Neural-network predictions for real and hypothetical materials (not calculations).

MnO₆TiW (No. 102)
functional: ML-r2SCAN+U
c-axis hole mass m_h,c: 6.8 m_e

Cl₂K₂MnO₄ (No. 12)
functional: ML-r2SCAN+U+rVV10
c-axis hole mass m_h,c: 5.8 m_e

GdP₂Se₆Tl (No. 4)
functional: ML-r2SCAN+rVV10
c-axis hole mass m_h,c: 1.90 m_e

ReB3Pd2O11 (P21)
functional: ML-r²SCAN
c-axis hole mass m_h,c: 4.5 m_e

Ca₃N₄Pu (No. 42)
functional: ML-r²SCAN
c-axis hole mass m_h,c: 2.27 m_e

Ag₅S₄Sc (No. 71)
functional: ML-r²SCAN
c-axis hole mass m_h,c: 1.40 m_e

CsRbS (No. 62)
functional: ML-r²SCAN
c-axis hole mass m_h,c: 3.1 m_e

AcO₄V (No. 109)
functional: ML-r²SCAN
c-axis hole mass m_h,c: 4.2 m_e

Hg₃I₂S₂ (No. 74)
functional: ML-r2SCAN+rVV10
c-axis hole mass m_h,c: 2.45 m_e

CuISe₃ (No. 166)
functional: ML-r2SCAN+rVV10
c-axis hole mass m_h,c: 2.00 m_e

Cs3SmSb2 (Pccm)
functional: ML-r2SCAN+rVV10
c-axis hole mass m_h,c: 1.03 m_e

LaTb(PO4)2 (P3112)
functional: ML-r²SCAN
c-axis hole mass m_h,c: 3.2 m_e

WBr2Cl2 (Cmmm)
functional: ML-r2SCAN+U+rVV10
c-axis hole mass m_h,c: 1.54 m_e

Cl₂₁Cs₁₅I₁₀Mn₈ (No. 2)
functional: ML-r2SCAN+U+rVV10
c-axis hole mass m_h,c: 10.7 m_e

AlO₈Sb₂Y (No. 82)
functional: ML-r²SCAN
c-axis hole mass m_h,c: 6.9 m_e

Cl₂Ge₄H₄N₂Pb (No. 65)
functional: ML-r2SCAN+rVV10
c-axis hole mass m_h,c: 0.40 m_e

AgCl₆RhSr (No. 163)
functional: ML-r²SCAN
c-axis hole mass m_h,c: 4.3 m_e

B₅Ga₁₈GdN₂₄ (No. 1)
functional: ML-r²SCAN
c-axis hole mass m_h,c: 2.83 m_e

Ac₂Cs₂Ge₂S₇Se (No. 5)
functional: ML-r2SCAN+rVV10
c-axis hole mass m_h,c: 4.2 m_e

MnMoO₆Sr₂ (No. 71)
functional: ML-r2SCAN+U
c-axis hole mass m_h,c: 2.44 m_e

LaO₃Y (No. 62)
functional: ML-r²SCAN
c-axis hole mass m_h,c: 2.78 m_e

CaN₄SrTi₂ (No. 99)
functional: ML-r²SCAN
c-axis hole mass m_h,c: 3.2 m_e

O₂SeTm₂ (No. 164)
functional: ML-r²SCAN
c-axis hole mass m_h,c: 6.7 m_e

AlO₅ScSi (No. 14)
functional: ML-r2SCAN+rVV10
c-axis hole mass m_h,c: 3.7 m_e